# Output of a DFT surrogate for possibly hypothetical materials

| crystal | symmetry | method | result |
|---|---|---|---|
| Sr8Nb21W3O48 | C2/c | ML-r²SCAN | estimated band gap 0.1 eV |
| UNi2 | I4/mmm, no. 139 | ML-r²SCAN | resistivity at 300 K 35 μΩ cm |